H3N5O3 (C2/c, no. 15) by ML-r²SCAN+rVV10 → m_e* 9 m_e
monolayer ZrS2 on TiN(100) by ML-r²SCAN+rVV10 with HSE06 band edges (remark: this method failed a lab check) → n-type Schottky barrier 0.3 eV
amorphous 34.5In2O3–45.1ZnO–14.1HfO2–6.3Ga2O3 (mol%) by ML-r²SCAN+rVV10 (remark: a learned potential made the glass) → formation energy per atom (E_form) -2.0 eV per atom
ZnGeN2 (Pna21), C on N's site by ML-HSE06 (remark: further charges may be stable) → E(0/−) - E_VBM 1.4 eV